Neural-network predictions (not first-principles results):

ML-r2SCAN+rVV10 gives GaS monolayer supported on ZrSiS a unrelaxed work of separation of 0.26 J/m².
ML-r2SCAN with HSE06 band edges predicts that N on S's site in Ba3Sc2S6 (space group I4/mmm) (in the growth that favours it most) (remark: further charges may be stable) has a formation energy with Fermi level in mid gap of 2.25 eV.
ML-DFT-r2SCAN gives tetragonal Pd5AlGe (space group P4/mmm, No. 123) a plasma frequency of 5.07 eV.
ML-HSE06+D3 predicts that rhombohedral BiSb3As6 (space group R3m, No. 160) has an energy of formation of 0.04 eV per atom.
ML-r2SCAN+rVV10 gives amorphous Al85Mg11Hf4 oxide (remark: a learned potential made the glass) a formation energy of -3.23 eV/atom.
ML-DFT-r2SCAN gives Hf4V2FePdC6 (space group P-3m1) an energy of formation of -0.67 eV per atom.
ML-r2SCAN+rVV10 predicts that Ag2TeSeS2 (space group Cc) (remark: without LO-TO splitting) has a top optical phonon of 343 cm⁻¹.
ML-DFT-r2SCAN gives Hg and Mg on each other's sites in MgHgSi2P4 (space group I-4) (charge: 0) an energy to exchange two nearby atoms of 0.08 eV.